Estimates, from a fitted model

Each compound, then its ML-estimated room-temperature thermal conductivity [W/(m K)]
O8 Rb1 W2 Y1 (C2/c, monoclinic): 2.90
Ca6 S5 Te1: 6.0
Ag5 O3 Rb1: 0.89
Ca0.958Ba0.05Mg0.984Fe0.005Mn0.003C2O6: 5.0
Cu3TaO3.7Se0.3: 1.30
As4 Hf3 Os3: 5.4
Na2ZrSc2TeO9: 2.27
Y3Sc3SiAs5: 6.4
O25 Sb8 Sn3 Sr2: 3.36
Cd0.05Zn0.95Te: 6.4
Pt1 Sb1 Tm1: 3.01
Al4 Pb1 S7: 1.21
Al1 P2 V1: 9.4
Co1 Eu1 O3: 5.9
AgSn0.4Sb0.6Se2: 0.362
KNa2Y3F12: 3.28